{"formula": "amorphous Zn37Si31H20N12 (1.733 g/cc)", "xc": "ML-r²SCAN+rVV10", "remark": "a learned potential made the glass", "modulus of elasticity [GPa]": 57}
{"formula": "amorphous Ge24Sn14S62", "xc": "ML-r2SCAN meta-GGA", "remark": "a learned potential made the glass", "static dielectric constant ε_0": 12.5}
{"formula": "CsZnF3 (cesium zinc trifluoride)", "sg": "R-3m", "xc": "ML-r²SCAN+U and HSE06", "total (electronic + ionic) dielectric constant": 7.7}
{"formula": "SrTi2N3", "sg": "Immm", "xc": "ML-r2SCAN meta-GGA", "G-modulus [GPa]": 95}
{"formula": "NiTiTe2", "sg": "Pmna", "xc": "ML-r²SCAN+rVV10", "estimated electronic band gap [eV]": 0.00}
{"formula": "Co7Cu3", "sg": "C2/m", "case": "(101) surface", "xc": "ML-RPBE", "N adsorption energy (RPBE) [eV]": -0.03}
{"formula": "Si (111) with a Fe3Si overlayer, with segregated As", "xc": "ML-r²SCAN with HSE06 band edges", "remark": "this method failed a lab check", "Schottky barrier Φ_n [eV]": 0.34}
{"formula": "Cu2 Hf1 Rb2 Te4", "sg": "P2", "xc": "ML-r2SCAN meta-GGA", "remark": "without LO-TO splitting", "highest optical phonon frequency at Γ [1/cm]": 214}
{"formula": "F2 Fr1 Na1", "sg": "P-4c2", "xc": "ML-r2SCAN meta-GGA", "m_h* [m₀]": 4.0}
{"formula": "BaNb4O8", "sg": "Cm", "xc": "ML-r2SCAN meta-GGA", "plasma frequency [eV]": 1.65}
{"formula": "Cs2Bi3As3Te", "sg": "P-1", "xc": "ML-r²SCAN+rVV10", "estimated electronic band gap [eV]": 0.77}
{"formula": "Ba1 Ca6", "sg": "P31m", "xc": "ML-r2SCAN meta-GGA", "orientation-averaged linear expansion coefficient α(300 K) [10⁻⁶/K]": 19.6}
{"formula": "Cu1 Mn1 N8 Ti8", "sg": "P312", "xc": "ML-r2SCAN meta-GGA", "intrinsic resistivity at 300 K [μΩ-cm]": 75}
{"formula": "Re (0001)–La2O3 (0001) (A-type sesquioxide type) interface", "xc": "ML-r²SCAN+rVV10 with HSE06 band edges", "Schottky barrier Φ_n [eV]": 1.87}
{"formula": "LaHfO2(AsO4)", "sg": "P-1", "case": "C on O's site", "xc": "ML-r²SCAN+rVV10 with HSE06 band edges", "remark": "further charges may be stable", "acceptor ionization energy (0/−) [eV]": 3.72}
{"formula": "K0.5Na0.5NbO3/Ba0.5Sr0.5Sn0.5Ti0.5O3 on PbHf0.75Ti0.25O3(001)", "xc": "an ML model of a dielectric-dependent hybrid with spin–orbit coupling", "remark": "this method failed a lab check", "ΔE_c (Ba0.5Sr0.5Sn0.5Ti0.5O3 relative to K0.5Na0.5NbO3) [eV]": 1.64}